Estimates from a network trained on simulations (not first-principles results):

TlPb2Mg2V3O12 (I4_1/acd) | ML-r2SCAN+U and HSE06 | linear birefringence: 0.030
Sr2GaSi (Amm2) | ML-r2SCAN | minimum plasma frequency: 1.09 eV